Predictions of a model fitted to DFT:

When Nb8P2CN2O (space group P-62m) is calculated with ML-r²SCAN (remark: without LO-TO splitting), the highest-frequency Γ mode without LO–TO splitting is 686 cm⁻¹.
When rhombohedral RbBrF6 (space group No. 148) is calculated with ML-r²SCAN (remark: without LO-TO splitting), the highest-frequency Γ mode without LO–TO splitting is 548 cm⁻¹.
We ran ML-r2SCAN+rVV10 on Li2CdSnSe2S2 (space group Fmm2) (remark: without LO-TO splitting) and found that its highest-frequency Γ mode without LO–TO splitting is 388 cm⁻¹.
When monoclinic SnNiY2O6 (space group No. 14) is calculated with ML-r2SCAN+U (remark: without LO-TO splitting), the highest-frequency Γ mode without LO–TO splitting is 654 cm⁻¹.
We ran ML-r²SCAN on trigonal MgSrK2H6 (space group No. 152) (remark: without LO-TO splitting) and found that its highest-frequency Γ mode without LO–TO splitting is 1284 cm⁻¹.
When tetragonal Ca2Ge7Te16 (space group No. 117) is calculated with ML-HSE06 (remark: without LO-TO splitting), the highest-frequency Γ mode without LO–TO splitting is 262 cm⁻¹.
We ran ML-HSE06 on Mn4Zr3TiO12 (space group Pm) (remark: without LO-TO splitting) and found that its highest-frequency Γ mode without LO–TO splitting is 742 cm⁻¹.
When triclinic FePS4 (space group No. 2) is calculated with ML-r2SCAN+rVV10 (remark: without LO-TO splitting), the highest-frequency Γ mode without LO–TO splitting is 602 cm⁻¹.
We ran ML-HSE06 on orthorhombic Am2Li3RbO5 (space group No. 63) (remark: without LO-TO splitting) and found that its highest-frequency Γ mode without LO–TO splitting is 633 cm⁻¹.
When tetragonal ZrNa2H4 (space group No. 136) is calculated with ML-r²SCAN (remark: without LO-TO splitting), the highest-frequency Γ mode without LO–TO splitting is 1460 cm⁻¹.
We ran ML-r²SCAN on tetragonal CaHfAs2O8 (space group No. 119) (remark: without LO-TO splitting) and found that its highest-frequency Γ mode without LO–TO splitting is 927 cm⁻¹.
When tetragonal EuB2O4I (space group No. 123) is calculated with ML-r²SCAN (remark: without LO-TO splitting), the highest-frequency Γ mode without LO–TO splitting is 1365 cm⁻¹.
We ran ML-r²SCAN on monoclinic ZrSr3Se5 (space group No. 14) (remark: without LO-TO splitting) and found that its highest-frequency Γ mode without LO–TO splitting is 242 cm⁻¹.
We ran ML-r²SCAN on monoclinic In7Bi4TlS18 (space group No. 6) (remark: without LO-TO splitting) and found that its highest-frequency Γ mode without LO–TO splitting is 341 cm⁻¹.
When monoclinic Cu6Zr3Y2Ba4S15 (space group No. 12) is calculated with ML-r²SCAN (remark: without LO-TO splitting), the highest-frequency Γ mode without LO–TO splitting is 361 cm⁻¹.
We ran ML-r2SCAN+rVV10 on Ba6Sr4Hg5S15 (space group Cc) (remark: without LO-TO splitting) and found that its highest-frequency Γ mode without LO–TO splitting is 332 cm⁻¹.
When VFePt2O7 (space group P63/m) is calculated with ML-r²SCAN (remark: without LO-TO splitting), the highest-frequency Γ mode without LO–TO splitting is 759 cm⁻¹.
We ran ML-r²SCAN on orthorhombic TaNa2O3 (space group No. 70) (remark: without LO-TO splitting) and found that its highest-frequency Γ mode without LO–TO splitting is 691 cm⁻¹.
We ran ML-r2SCAN+U on orthorhombic CoTl2Cl4 (space group No. 62) (remark: without LO-TO splitting) and found that its highest-frequency Γ mode without LO–TO splitting is 334 cm⁻¹.
When orthorhombic NiGaO2 (space group No. 59) is calculated with ML-r2SCAN+U (remark: without LO-TO splitting), the highest-frequency Γ mode without LO–TO splitting is 661 cm⁻¹.
When triclinic C6H12N2O2S (space group No. 2) is calculated with ML-r2SCAN+rVV10 (remark: without LO-TO splitting), the highest-frequency Γ mode without LO–TO splitting is 3351 cm⁻¹.
We ran ML-r²SCAN on orthorhombic Sn7Hf3O20 (space group No. 65) (remark: without LO-TO splitting) and found that its highest-frequency Γ mode without LO–TO splitting is 791 cm⁻¹.
When rhombohedral PrSn3Bi4O12 (space group No. 146) is calculated with ML-r2SCAN+U (remark: without LO-TO splitting), the highest-frequency Γ mode without LO–TO splitting is 608 cm⁻¹.
When monoclinic C7H8CdN4O5S (space group No. 4) is calculated with ML-r2SCANh (remark: without LO-TO splitting), the highest-frequency Γ mode without LO–TO splitting is 3557 cm⁻¹.
We ran ML-r2SCAN+rVV10 on monoclinic Cs2Sb4S7 (space group No. 14) (remark: without LO-TO splitting) and found that its highest-frequency Γ mode without LO–TO splitting is 362 cm⁻¹.
When monoclinic TaLaO4 (space group No. 14) is calculated with ML-r²SCAN (remark: without LO-TO splitting), the highest-frequency Γ mode without LO–TO splitting is 858 cm⁻¹.
When LaNa3Te3 (space group R-3) is calculated with ML-r2SCAN+rVV10 (remark: without LO-TO splitting), the highest-frequency Γ mode without LO–TO splitting is 185 cm⁻¹.
We ran ML-r²SCAN on monoclinic Cu5MnLa2BaS8 (space group No. 14) (remark: without LO-TO splitting) and found that its highest-frequency Γ mode without LO–TO splitting is 347 cm⁻¹.
When NaP4N7 (space group Pnma) is calculated with ML-r²SCAN (remark: without LO-TO splitting), the highest-frequency Γ mode without LO–TO splitting is 1381 cm⁻¹.
When rhombohedral Ac6SeO12 (space group No. 148) is calculated with ML-r²SCAN (remark: without LO-TO splitting), the highest-frequency Γ mode without LO–TO splitting is 613 cm⁻¹.
When monoclinic V4Sc2O9 (space group No. 13) is calculated with ML-r2SCAN+U (remark: without LO-TO splitting), the highest-frequency Γ mode without LO–TO splitting is 698 cm⁻¹.
When monoclinic CeMgTe2AuSe (space group No. 9) is calculated with ML-r²SCAN (remark: without LO-TO splitting), the highest-frequency Γ mode without LO–TO splitting is 246 cm⁻¹.